1. orthorhombic Ni<sub>2</sub>IrB [#63]: ML-DFT (r2SCAN) plasma frequency 4.14 eV
2. Mg7Ga2 [P-31m]: ML-DFT (r2SCAN) plasma frequency 6.66 eV
3. tetragonal YNi<sub>2</sub>Al<sub>9</sub> [#141]: ML-DFT (r2SCAN) plasma frequency 3.44 eV
4. orthorhombic Ca<sub>5</sub>P<sub>3</sub>Pt<sub>2</sub>Au<sub>10</sub> [#44]: ML-DFT (r2SCAN) plasma frequency 3.23 eV
5. trigonal Ti<sub>6</sub>Mn<sub>3</sub>MoIrOs<sub>6</sub> [#164]: ML-DFT (r2SCAN) plasma frequency 3.13 eV
6. tetragonal Fe<sub>6</sub>ZnSn [#141]: ML-DFT (r2SCAN) plasma frequency 5.28 eV
7. orthorhombic Sc<sub>4</sub>CoNi<sub>3</sub> [#25]: ML-DFT (r2SCAN) plasma frequency 3.17 eV
8. orthorhombic Y<sub>9</sub>ScAuS<sub>8</sub> [#63]: ML-DFT (r2SCAN) plasma frequency 2.80 eV
9. tetragonal Y<sub>2</sub>Ni<sub>3</sub>RuGe<sub>4</sub> [#115]: ML-DFT (r2SCAN) plasma frequency 3.93 eV
10. Ba3Ga5 [Cmcm]: ML-DFT (r2SCAN) plasma frequency 2.16 eV
11. tetragonal FePd<sub>6</sub>AlB [#75]: ML-DFT (r2SCAN) plasma frequency 3.22 eV
12. orthorhombic CrIn<sub>2</sub> [#70]: ML-DFT (r2SCAN) plasma frequency 3.15 eV
13. Pt2Ag2SbIn2 [C2/m]: ML-DFT (r2SCAN) plasma frequency 5.31 eV
14. tetragonal Ni<sub>15</sub>ZnSi<sub>4</sub> [#123]: ML-DFT (r2SCAN) plasma frequency 2.00 eV
15. tetragonal Ta<sub>4</sub>MnCr<sub>5</sub> [#123]: ML-DFT (r2SCAN) plasma frequency 4.66 eV
16. monoclinic Mg<sub>4</sub>Sc<sub>9</sub>Co<sub>3</sub>Pd<sub>2</sub> [#10]: ML-DFT (r2SCAN) plasma frequency 2.13 eV
17. Sc2RuBi [P4/mmm]: ML-DFT (r2SCAN) plasma frequency 4.93 eV
18. orthorhombic La<sub>2</sub>Ir<sub>3</sub>As<sub>4</sub> [#69]: ML-DFT (r2SCAN) plasma frequency 2.50 eV
19. monoclinic V<sub>2</sub>Co<sub>4</sub>Ni<sub>3</sub> [#12]: ML-DFT (r2SCAN) plasma frequency 3.07 eV
20. rhombohedral Hf<sub>16</sub>C<sub>15</sub> [#166]: ML-DFT (r2SCAN) plasma frequency 3.35 eV
21. tetragonal In<sub>9</sub>Co<sub>3</sub>Cu<sub>6</sub>Ni<sub>3</sub>Ru [#139]: ML-DFT (r2SCAN) plasma frequency 3.67 eV
22. tetragonal Mg<sub>2</sub>Zr<sub>2</sub>ZnGaNi<sub>22</sub> [#123]: ML-DFT (r2SCAN) plasma frequency 2.93 eV
23. cubic La<sub>3</sub>MnSb<sub>4</sub>Ru<sub>3</sub>PtO<sub>4</sub> [#225]: ML-DFT (r2SCAN) plasma frequency 2.13 eV
24. tetragonal BaAgMn<sub>2</sub>Ga [#119]: ML-DFT (r2SCAN) plasma frequency 2.58 eV